# ML estimates (not calculations)

Compound	Space group	Functional	Static electronic birefringence
C₂H₆KSe₁₀P₂Sn₂	#2	ML-r²SCAN+U+rVV10 shifted to the HSE06 gap	0.150